Neural-network predictions for materials that may not exist (not simulated directly).

| formula | symmetry | system | method | tensile surface stress averaged over directions [N/m] |
|---|---|---|---|---|
| PdSr₂Ga₄(013) | Immm | - | ML-r2SCAN meta-GGA | 0.43 |
| Li₂Sn₂Te₃(120) | Pmn2₁ | - | ML-r2SCAN+rVV10 | 0.12 |
| TiRh(310) | Pm3̄m | - | ML-r2SCAN meta-GGA | 2.38 |
| TbNiV₂(100) | Cmcm | - | ML-r2SCAN meta-GGA | 1.23 |
| HfMg4Sc8Ti2Zn3 | R32 | (10-11) surface | ML-r2SCAN meta-GGA | 0.76 |
| CrAl₆(001) | Cmcm | - | ML-r2SCAN meta-GGA | 1.09 |
| OsZn₃(110) | Cmce | - | ML-r2SCAN meta-GGA | 1.96 |
| Mg₃Y₂O₆(001) | I4/mmm | - | ML-r2SCAN meta-GGA | 1.97 |
| V₅Ge₃(101) | I4/mcm | - | ML-r2SCAN meta-GGA | 1.34 |
| Hf₃WC₄(101) | P4mm | - | ML-r2SCAN meta-GGA | 0.26 |
| MgGe₂(011̄1) | P3̄m1 | - | ML-r2SCAN meta-GGA | 1.06 |
| Nb6O | C2/m | (110) surface | ML-r2SCAN meta-GGA | 2.15 |
| AgNiO₂(112̄3) | R3̄m | - | ML-r2SCAN meta-GGA | 1.44 |
| Sc₄B₃W₄C₃(201) | Cmmm | - | ML-r2SCAN meta-GGA | 2.05 |
| SrMg | Cmcm | (110) surface | ML-r2SCAN meta-GGA | 0.33 |
| K5InS4 | Pbca | (100) surface | ML-r2SCAN+rVV10 | 0.09 |